# Machine-learning estimates for materials that may not exist

[ML-r2SCAN+rVV10 with HSE06 band edges] monolayer arsenene on PtTe (remark: this method failed a lab check): electron barrier = 1.1 eV
[ML-r2SCAN+rVV10 with HSE06 band edges] monolayer SnSe2 on NbSe2 (remark: this method failed a lab check): electron barrier = 0.6 eV
[ML-r2SCAN+rVV10 with HSE06 band edges] monolayer ZrSe3 on Ti3C2Cl2 (remark: this method failed a lab check): electron barrier = 0.4 eV
[ML-r2SCAN+rVV10 with HSE06 band edges] monolayer GeS on Pt3Sn(111) (remark: this method failed a lab check): electron barrier = 1.2 eV
[ML-r2SCAN+rVV10 with HSE06 band edges] HfN (100)–1L WSSe (Se side down) interface (remark: this method failed a lab check): electron barrier = 0.4 eV
[ML-r2SCAN+rVV10 with HSE06 band edges] Au (110)–1L arsenene interface (remark: this method failed a lab check): electron barrier = 0.6 eV
[ML-r2SCAN+rVV10 with HSE06 band edges] AuIn2 (111)–1L GaS interface (remark: this method failed a lab check): electron barrier = 0.6 eV
[ML-r2SCAN+rVV10 with HSE06 band edges] graphite–1L GaTe interface (remark: this method failed a lab check): electron barrier = 1.0 eV
[ML-r2SCAN+rVV10 with HSE06 band edges] Cu (111)–1L WSe2 interface (remark: this method failed a lab check): electron barrier = 0.6 eV
[ML-r2SCAN+rVV10 with HSE06 band edges] Mo (110)–1L SnSe2 interface (remark: this method failed a lab check): electron barrier = 0.5 eV
[ML-r2SCAN+rVV10 with HSE06 band edges] Pd (111)–1L WSSe (S side down) interface (remark: this method failed a lab check): electron barrier = 0.9 eV
[ML-r2SCAN+rVV10 with HSE06 band edges] Cd (0001)–1L PbI2 interface (remark: this method failed a lab check): electron barrier = -0.3 eV
[ML-r2SCAN+rVV10 with HSE06 band edges] Au (111)–1L ZrSe3 interface (remark: this method failed a lab check): electron barrier = 0.3 eV
[ML-r2SCAN+rVV10 with HSE06 band edges] Zn (0001)–1L WSSe (S side down) interface (remark: this method failed a lab check): electron barrier = 0.4 eV
[ML-r2SCAN+rVV10 with HSE06 band edges] monolayer GaTe on TiC(100) (remark: this method failed a lab check): electron barrier = 0.9 eV
[ML-r2SCAN+rVV10 with HSE06 band edges] Al (110)–1L SnSe interface (remark: this method failed a lab check): electron barrier = 0.6 eV
[ML-r2SCAN+rVV10 with HSE06 band edges] monolayer BiOI on Ir(100) (remark: this method failed a lab check): electron barrier = -0.3 eV
[ML-r2SCAN+rVV10 with HSE06 band edges] NbSe2–1L phosphorene interface (remark: this method failed a lab check): electron barrier = 1.3 eV
[ML-r2SCAN+rVV10 with HSE06 band edges] monolayer SnS2 on Sn(100) (remark: this method failed a lab check): electron barrier = 0.2 eV
[ML-r2SCAN+rVV10 with HSE06 band edges] Ag (100)–1L WSSe (S side down) interface (remark: this method failed a lab check): electron barrier = 0.4 eV
[ML-r2SCAN+rVV10 with HSE06 band edges] Mo (111)–1L α-In2Se3 (tetrahedral In down) interface (remark: this method failed a lab check): electron barrier = 0.4 eV
[ML-r2SCAN+rVV10 with HSE06 band edges] monolayer HfSe2 on HfTe2 (remark: this method failed a lab check): electron barrier = 0.3 eV
[ML-r2SCAN+rVV10 with HSE06 band edges] Sb (0001)–1L GeSe interface (remark: this method failed a lab check): electron barrier = 1.0 eV
[ML-r2SCAN+rVV10 with HSE06 band edges] monolayer MoSi2N4 on Ta(110) (remark: this method failed a lab check): electron barrier = 0.6 eV